Estimated by a model fitted to DFT

According to estimated r2SCAN+rVV10, a TaC(100)/In6WO12(12-3-1) junction (remark: this method failed a lab check: work of separation) has a work of separation of 1.84 J/m².
At the estimated r2SCAN+rVV10 level, Pnma Ir2Si(100) on Pm-3m HoTl(110) shows a work of separation of 3.88 J/m².
According to estimated r2SCAN+rVV10, a PtGe2(110)/TiB(001) junction has a work of separation of 3.2 J/m².
According to estimated r2SCAN+rVV10, a Tc(0001)/RbErS2(10-14) junction (remark: this method failed a lab check: work of separation) has a work of separation of 1.34 J/m².